Values estimated by a neural network for materials that may not exist (not simulated directly):

Compound, Theory, Remark, Separation work [J m-2]
stack of two SrB2Se6 monolayers, ML-r2SCAN+rVV10, this method failed a lab check, 0.353
stack of two TaPd2S3 monolayers, ML-r2SCAN+rVV10, this method failed a lab check, 0.384
stack of two CrP2S7 monolayers, ML-r2SCAN+rVV10, this method failed a lab check, 0.222
stack of two Mo2SbTe2 monolayers, ML-r2SCAN+rVV10, this method failed a lab check, 0.371
stack of two PtTeSe monolayers, ML-r2SCAN+rVV10, this method failed a lab check, 0.387
stack of two SnBi2S4 monolayers, ML-r2SCAN+rVV10, this method failed a lab check, 0.280
stack of two La2PI2 monolayers, ML-r2SCAN+rVV10, this method failed a lab check, 0.207
stack of two HfI4 monolayers, ML-r2SCAN+rVV10, this method failed a lab check, 0.206
stack of two Sb2S2O monolayers, ML-r2SCAN+rVV10, this method failed a lab check, 0.352
bilayer Ta2SiTe4, ML-r2SCAN+rVV10, this method failed a lab check, 0.338
stack of two CoSe monolayers, ML-r2SCAN+rVV10, this method failed a lab check, 0.380
stack of two NbSiTe3 monolayers, ML-r2SCAN+rVV10, this method failed a lab check, 0.313
stack of two MnF(OH) monolayers, ML-r2SCAN+rVV10, this method failed a lab check, 0.612
stack of two Lu2CCl2 monolayers, ML-r2SCAN+rVV10, this method failed a lab check, 0.236
stack of two CuC6N6H4O2 monolayers, ML-r2SCAN+rVV10, this method failed a lab check, 0.263
stack of two V3TiTe6 monolayers, ML-r2SCAN+rVV10, this method failed a lab check, 0.354
stack of two ScHCl monolayers, ML-r2SCAN+rVV10, this method failed a lab check, 0.232
bilayer TiBr2, ML-r2SCAN+rVV10, this method failed a lab check, 0.201
stack of two TiTaTe4 monolayers, ML-r2SCAN+rVV10, this method failed a lab check, 0.362
stack of two FeBi2Se4 monolayers, ML-r2SCAN+rVV10, this method failed a lab check, 0.303
stack of two TiCl2 monolayers, ML-r2SCAN+rVV10, this method failed a lab check, 0.198
stack of two VF4 monolayers, ML-r2SCAN+rVV10, this method failed a lab check, 0.268
stack of two GaSiS3 monolayers, ML-r2SCAN+rVV10, this method failed a lab check, 0.248
bilayer YS2Se, ML-r2SCAN+rVV10, this method failed a lab check, 0.359
bilayer Bi2TeS2, ML-r2SCAN+rVV10, this method failed a lab check, 0.278
stack of two TaOsS4 monolayers, ML-r2SCAN+rVV10, this method failed a lab check, 0.362
bilayer Lu2PI2, ML-r2SCAN+rVV10, this method failed a lab check, 0.247
stack of two PtI2 monolayers, ML-r2SCAN+rVV10, this method failed a lab check, 0.313
stack of two PbAsFO3 monolayers, ML-r2SCAN+rVV10, this method failed a lab check, 0.423
stack of two NbCo2TeSe monolayers, ML-r2SCAN+rVV10, this method failed a lab check, 0.373
stack of two GaNH3F3 monolayers, ML-r2SCAN+rVV10, this method failed a lab check, 0.538
stack of two V2NiS6 monolayers, ML-r2SCAN+rVV10, this method failed a lab check, 0.356